Be2NbPWO10 (No. 42); ML-r²SCAN; bulk modulus 167 GPa
potassium ruthenium nickel carbide (KRu2NiC5) (No. 31); ML-r²SCAN; bulk modulus 101 GPa
LaScAs8Rh12 (No. 123); ML-r²SCAN; bulk modulus 175 GPa
Sc3W2GeB2 (No. 108); ML-r²SCAN; bulk modulus 145 GPa
titanium carbide (Ti4C3) (No. 65); ML-r²SCAN; bulk modulus 204 GPa
scandium zirconium germanide (ScZrGe) (No. 189); ML-r²SCAN; bulk modulus 104 GPa
copper antimony ditelluride (No. 221); ML-r²SCAN; bulk modulus 65 GPa
CaY2FeO (R-3m); ML-r²SCAN; bulk modulus 63 GPa